Machine-learning estimates, not calculations

[ML-DFT-HSE06] sinoite (Si2N2O), S(O)-F(i) pair: binding energy (positive if they attract) (S_O(0) + F_i(0) → S_O–F_i(0)) = 1.77 eV
[surrogate DFT-HSE06] GaN, As(Ga)-Mg(Ga) pair: binding energy (positive if they attract) (Fermi level at the valence band's top) = 0.9 eV
[surrogate DFT-HSE06] InP, Sb(In)-Co(i) pair: binding energy (positive if they attract) (Sb_In(+1) + Co_i(+1) → Sb_In–Co_i(+2)) = -0.3 eV
[ML-DFT-HSE06] ZnO, C(O)-V(O) pair: binding energy (positive if they attract) (C_O(0) + v_O(0) → C_O–v_O(0)) = 0.39 eV
[surrogate DFT-HSE06] beta-Ga2O3, F(O)-P(Ga) pair: binding energy (positive if they attract) (F_O(+1) + P_Ga(+2) → F_O–P_Ga(+3)) = -0.9 eV
[ML-predicted DFT-HSE06] monoclinic ZrO2 in P21/c, monoclinic, In(Zr)-Re(Zr) pair: binding energy (positive if they attract) (In_Zr(-1) + Re_Zr(+3) → In_Zr–Re_Zr(+2)) = 0.75 eV
[ML-predicted DFT-HSE06] InGaZnO4 in P2/m, monoclinic, Li(Zn)-Nb(In) pair, ordered alloy phase: binding energy (positive if they attract) (Fermi level at the valence band's top) = -0.04 eV
[ML-predicted DFT-HSE06] α-Al2O3, N(O)-Sc(Al) pair: binding energy (positive if they attract) (Fermi level at the conduction band's bottom) = -0.29 eV
[ML-predicted DFT-HSE06] GaSb, N(Sb)-H(i) pair: binding energy (positive if they attract) (between neutral defects) = 1.48 eV
[estimated DFT-HSE06] monoclinic HfO2 in P21/c, monoclinic, N(O)-V(Hf) pair: binding energy (positive if they attract) (N_O(-1) + v_Hf(-4) → N_O–v_Hf(-5)) = -1.02 eV
[ML-estimated DFT-HSE06] 4H-SiC in P63mc, P on Si's site next to Te on C's site: binding energy (positive if they attract) (Fermi level at the conduction band's bottom) = 0.91 eV
[ML-predicted DFT-HSE06] Si, Al(Si)-Zn(Si) pair: binding energy (positive if they attract) (between neutral defects) = 1.17 eV